Rough figures, taken from calculations and perturbed at random

SnO (space group P4/nmm), +2 state of mobile interstitial Zr, tetragonal
functional: approximate r2SCAN
remark: In r2SCAN a form with the displaced host atom further from the guest, or the host further rearranged, lies up to 0.6 eV below the lowest compact form; The lowest form's or the saddle's largest moves, in the smaller cell and then in HSE06, add up to over 0.8 Å, so HSE06's value is less sure
activation energy for migration (within the (0 0 1) plane): 2.2 eV

C54 TiSi2, Ga(Ti) diffusing via V(Ti)
functional: approximate r2SCAN
migration enthalpy (along [1 0 -1]): 3.57 eV